orthorhombic SrZrO3(010) deposited on RbHoS2(0001) was studied in ML-r2SCAN+rVV10 with HSE06 band edges (remark: 4f levels left out), where its valence offset (film less substrate) equals -3.50 eV.

Within ML-DFT-r2SCAN, the (010) surface of YSc11U2Ir (Cm) is found to have a work function of 3.29 eV.

BaGaF6 (R-3m) was studied in ML-DFT-r2SCAN, where its formation energy equals -3.05 eV/atom.

Ga2GeSe2Br2 (R-3m) was studied in ML-r2SCAN+rVV10, where its bulk modulus equals 26.5 GPa.

β-Al0.75In0.5Ga0.75O3/β-In0.25Ga1.75O3 on β-In0.5Ga1.5O3(010) was studied in an ML model of a dielectric-dependent hybrid+SOC (remark: this method failed a lab check), where its electron barrier from the first layer into the second equals -0.27 eV.

P42/nmc HfO2(100) on Cmce Ba2PdF6(111) was studied in ML-r2SCAN+rVV10 with HSE06 band edges, where its valence offset (film less substrate) equals 0.12 eV.

GaAs0.5625Sb0.4375/CdSe on InAs(110) was studied in ML-HSE06+SOC (remark: this method failed a lab check), where its hole barrier from the first layer into the second equals 1.25 eV.

Br at the Se position (Br_Se) in CsCuTiSeS2 (C222_1) was studied in ML-DD-RSH-CAM (remark: further charges may be stable), where its transition level above valence band (+1/0) equals 1.63 eV.